Estimates, from a fitted model

For each compound: ML-estimated band gap [eV]; ML-estimated highest phonon frequency ω_max [THz]; ML-estimated formation enthalpy [eV per atom]; ML-estimated bulk modulus K [gigapascals]
Ge0.6Sn0.4O2: 4.1, 26, -1.96, 202
EuLaAgS3: 2.0, 7.9, -1.92, 56
Ba2 O2 S3 Sb2: 2.4, 20, -1.72, 34.0
Bi2 Se8 Sn1 Sr3: 0.8, 6.5, -1.14, 41.4
Cl2 O5 Sr3 Tm2: 5.4, 18, -3.45, 79
Er1 Hf3 Ho3 N8: 2.0, 20, -1.94, 182
WS0.59Se1.41: 1.7, 12, -0.71, 55
S3 Sr2 Te1: 2.0, 10, -1.57, 43.6